| compound | space group | case | method | remark | result |
|---|---|---|---|---|---|
| IrNiSr3Ba2O10 | C2/m, no. 12 | - | ML-HSE06 | - | optical dielectric constant 6.23 |
| CaAlTaO5 | P21/c | - | ML-HSE06 | - | predicted band gap 5.56 eV |
| SrGe2B2O8 (101) | Pnma, no. 62 | from the bulk band edges | ML-r2SCAN | - | VBM depth below vacuum 7.12 eV |
| CuAu(101)–TiB(101) interface | - | - | ML-r2SCAN+rVV10 | this method failed a lab check | ideal work of separation (W_sep) 3.11 J m⁻² |
| TiAl2La2SrO9 | P63/mmc, no. 194 | - | ML-r2SCAN | without LO-TO splitting | maximum zone-center phonon frequency (no LO-TO splitting) 863 cm⁻¹ |
| amorphous Nb97Mo3 oxynitride with 54% N | - | - | ML-r2SCAN+rVV10 | a learned potential made the glass | ρ 5.05 g/cm3 |
| Ir2CdO4 | Fd-3m, no. 227 | - | ML-HSE06 | - | predicted band gap 2.17 eV |
| VIr on H-terminated diamond(001) | - | - | ML-r2SCAN | - | specific interface energy γi 2.97 J m⁻² |
| amorphous Ni76Zr14B10 | - | - | ML-r2SCAN | a learned potential made the glass; the modulus is about 15% above a fully relaxed glass's | Young modulus 122 GPa |
| Sc2NTe | P63/mmc, no. 194 | - | ML-r2SCAN | - | shear elastic modulus 71 GPa |
| Rh6VO24As5 | Imm2, no. 44 | - | ML-r2SCAN | - | predicted band gap 1.09 eV |
| GaSr3Sb3 | Cmce, no. 64 | - | ML-r2SCAN+rVV10 | - | electron effective mass m* 0.43 m_0 |
| RbTl8NdS6 | I4/m | - | ML-HSE06 | 4f levels left out | predicted band gap 1.25 eV |
| HgTl2Cl2 | Cmcm, no. 63 | - | ML-HSE06 | - | predicted band gap 1.36 eV |
| amorphous Al8Si17Se75 | - | - | ML-r2SCAN with HSE06's shift | a learned potential made the glass; this method failed a lab check | predicted Tauc bandgap Eg 1.82 eV |
| Re3TmO12 | R3m, no. 160 | - | ML-r2SCANh | without LO-TO splitting | maximum zone-center phonon frequency (no LO-TO splitting) 1087 cm⁻¹ |
| cubic CdSe(100)/CaH2(100) heterointerface | - | - | ML-r2SCAN+rVV10 with HSE06 band edges | - | valence band offset (CdSe relative to CaH2) 0.68 eV |
| SrCaSn(101) on top of BeO(10-10) | - | - | ML-r2SCAN+rVV10 | this method failed a lab check | separation work 0.83 J m⁻² |
| In0.25Al0.625Ga0.125N/In0.3125Al0.375Ga0.3125N heterostructure grown on GaN(0001) | - | - | ML-HSE06 + spin-orbit coupling | this method failed a lab check | conduction band offset (In0.3125Al0.375Ga0.3125N relative to In0.25Al0.625Ga0.125N) -0.43 eV |
| GaAs1−xPx (x = 0.875)/GaAs0.25P0.6875Sb0.0625 heterostructure grown on In0.0625Al0.9375P(001) | - | - | ML-HSE06 + spin-orbit coupling | this method failed a lab check | valence band offset (GaAs0.125P0.875 relative to GaAs0.25P0.6875Sb0.0625) -0.30 eV |
| SnCdSbP | Cc, no. 9 | O_Sb defect, in the growth environment that most promotes this defect | ML-r2SCAN+rVV10 with HSE06 band edges | further charges may be stable | formation energy with the Fermi level at midgap 2.16 eV |
| amorphous In11Ge45Se44 | - | - | ML-r2SCAN with HSE06's shift | a learned potential made the glass; this method failed a lab check | predicted Tauc bandgap Eg 0.54 eV |
| ZnFeKH6 | P312, no. 149 | - | ML-r2SCAN | - | electron effective mass m* 4.9 m_0 |
| Cd2SiTe4 | I-42m, no. 121 | - | ML-r2SCAN+rVV10 | - | bulk modulus K 28.1 GPa |